Surrogate-model predictions

compound & functional & remark & work of separation [J/m²] \\
\hline
Pt₅Se₄(001) (P2₁/c)/La₂TiO₅(100) (Pnma) & surrogate r2SCAN+rVV10 & this method failed a lab check: work of separation & 0.9 \\
Ta₃Al₂C(100) (P4₁32)/TaB₂(101̄2) (P6/mmm) & surrogate r2SCAN+rVV10 & - & 4.4 \\
4H-structured SiC(112̄0) covered by Os(0001) & surrogate r2SCAN+rVV10 & this method failed its lab check & 4.2 \\
TiGe₂(010) (Fddd)/Mg₂Si(111) (Fm3̄m) & surrogate r2SCAN+rVV10 & this method failed a lab check: work of separation & 1 \\
IrSi(010) (Pnma)/InS(101) (Pnnm) & surrogate r2SCAN+rVV10 & this method failed a lab check: work of separation & 1.5 \\
Nb₆C₅(111̄) (C2/m)/TiTc(100) (Pm3̄m) & surrogate r2SCAN+rVV10 & - & 5.1 \\
TiB(101) covered by Pb(001) & surrogate r2SCAN+rVV10 & this method has passed no lab check, and failed one on pairs that react & 1.8 \\
Nb₅Ge₃(110) (I4/mcm)/Cs₂PbCl₆(110) (Fm3̄m) & surrogate r2SCAN+rVV10 & this method failed a lab check: work of separation & 2.3 \\
ZrN(100) (Fm3̄m)/Ba₂OTe(001) (P4/nmm) & surrogate r2SCAN+rVV10 & this method failed a lab check: work of separation & 0.6 \\
MoO₂(100) (P2₁/c)/TiGa₃(001) (I4/mmm) & surrogate r2SCAN+rVV10 & - & 2.4 \\
Cu₃Sn(100) (Pmmn)/Pd₂Si(0001) (P6̄2m) & surrogate r2SCAN+rVV10 & - & 2.6 \\
NbAs(103) (I4₁md)/PrCd(110) (Pm3̄m) & surrogate r2SCAN+rVV10 & - & 2 \\
SrSn(001) (Cmcm)/BaAg₂(121) (Imma) & surrogate r2SCAN+rVV10 & - & 1.3 \\
Ag(110) (Fm3̄m)/Al₂O₃(0001) (R3̄c) & surrogate r2SCAN+rVV10 & this method failed a lab check: work of separation & 1.2 \\
Ir(110) (Fm3̄m)/Sr₂Si(001) (Pnma) & surrogate r2SCAN+rVV10 & this method failed a lab check: work of separation & 3.2 \\
Zr₂Ni(101) (I4/mcm)/PbI₂(0001) (P6₃mc) & surrogate r2SCAN+rVV10 & this method failed a lab check: work of separation & 1 \\